Estimates from a network trained on simulations for possibly hypothetical materials.

an ML model of a learned potential predicts that amorphous Si64Al29Mg7 oxide has a specific mass of 2.4 g/cm3.

an ML model of a learned potential predicts that amorphous Si0.58Al0.25Mg0.17O1.705 has a specific mass of 2.4 g/cm3.

an ML model of a learned potential predicts that amorphous As16Ge5Se79 has a specific mass of 4.1 g/cm3.

an ML model of a learned potential predicts that amorphous Al2Ge16Te82 has a specific mass of 5.4 g/cm3.

an ML model of a learned potential predicts that amorphous Al0.46Si0.28Ti0.17Y0.09O1.725 has a specific mass of 3.1 g/cm3.

an ML model of a learned potential gives amorphous As13Ge10Se44S33 a specific mass of 3.4 g/cm3.

an ML model of a learned potential gives amorphous As6Sb13Se79Si2 a specific mass of 4.5 g/cm3.

an ML model of a learned potential gives amorphous As43Te37Se20 a specific mass of 5.0 g/cm3.

an ML model of a learned potential gives amorphous Sb10Ga11Se47S32 a specific mass of 4.0 g/cm3.

an ML model of a learned potential predicts that amorphous Sc0.58Ti0.28Si0.14O1.71 has a specific mass of 3.8 g/cm3.

an ML model of a learned potential gives amorphous Si0.8Mg0.2OxNy (N/(N+O) = 0.09) a specific mass of 2.4 g/cm3.

an ML model of a learned potential predicts that amorphous SiO₂-Al₂O₃-Ta₂O₅ (13.1 mol% Al₂O₃ and 11.9 mol% Ta₂O₅, balance SiO₂) has a specific mass of 3.2 g/cm3.